Output of a DFT surrogate (not calculations).

ML-r2SCAN+rVV10 predicts that La5CrCa4 (I4/mmm) has an interband ε2 (3 eV) of 6.74.
ML-r2SCAN meta-GGA predicts that Mn2AlCo12P8 (Cmc21) has an interband ε2 (3 eV) of 14.5.